C9H10BrO9Tb (P-1)
functional: ML-HSE06
remark: 4f levels left out
predicted band gap E_g: 3.82 eV

NaFeB₂O₅ (P4̄n2)
functional: ML-HSE06
predicted band gap E_g: 4.08 eV

lithium tantalum niobium oxide Li₆TaNb₁₇O₄₈ (C2/m)
functional: ML-HSE06
predicted band gap E_g: 3.70 eV

manganese iron selenide MnFeSe₃ (P2₁/m)
functional: ML-HSE06
predicted band gap E_g: 0.00 eV

C₇H₄ONCl (P2₁)
functional: ML-HSE06
predicted band gap E_g: 3.64 eV

RbTl2VCl6 (R-3)
functional: ML-HSE06
predicted band gap E_g: 2.84 eV

Gd2Cu3W2O12 (I41/acd)
functional: ML-HSE06
predicted band gap E_g: 3.16 eV

Co2GeS4 (R-3m)
functional: ML-GW (G0W0@r²SCAN)
predicted band gap E_g: 0.44 eV

FeH₂As₃O₁₀ (P2₁/c)
functional: ML-HSE06
predicted band gap E_g: 4.32 eV

bismuth mercury fluoride BiHgF₅ (P2₁/c)
functional: ML-HSE06
predicted band gap E_g: 4.30 eV

strontium cadmium sulfide Sr₃CdS₄ (Pmn2₁)
functional: ML-DD-r²SCANH with spin-orbit coupling
predicted band gap E_g: 4.05 eV

SnF2 (P63/mmc)
functional: ML-HSE06+D3
predicted band gap E_g: 3.83 eV

Hf-Ti-In-Hg compound Hf₂Ti₄In₃Hg₆ (Fm3̄m)
functional: ML-HSE06
predicted band gap E_g: 0.00 eV

CaSeO₄·H₂O (C2/c)
functional: ML-HSE06
predicted band gap E_g: 6.14 eV

ordered Sn₀.₇₅Ge₀.₂₅Te (P6₃mc)
functional: ML-HSE06
predicted band gap E_g: 0.22 eV

ordered Ba₀.₅Ca₀.₅Mg₂N₂ (P2₁/m)
functional: ML-HSE06
predicted band gap E_g: 2.59 eV